Rough figures, taken from calculations and perturbed at random

crystal & symmetry & system & functional & binding energy (positive if they attract) (Fermi level at the conduction band's bottom) [eV] \\
\hline
monoclinic HfO2 & P21/c & Sr at a site normally held by Hf paired with one C atom in place of a host O atom at nearest-neighbour distance & approximate HSE06 & -1.46 \\